Machine-learning estimates, not calculations

## crystalline InGaZnO4, with Ga and Zn ordered in rows, Si_In-Sr_Zn pair
ML-HSE06 results
complex binding energy with E_F at the conduction band's bottom: 0.36 eV